Machine-learning estimates, not calculations

compound, theory, remark, work of separation W_sep [J m⁻²]
Pm-3m NdZn(111) on Pm-3m LaB6(111), estimated r²SCAN+rVV10, -, 2.17
α-Pt₂Si(100) with a CaCu5-type ThIr₅(11-21) overlayer, estimated r²SCAN+rVV10, -, 3.84
Cmc21 WP2(010) on Cmcm TiSi2(010), estimated r²SCAN+rVV10, -, 2.34
orthorhombic Ca₃GeO(121) with an A15 Nb₃Te(110) overlayer, estimated r²SCAN+rVV10, this method failed a lab check: work of separation, 1.78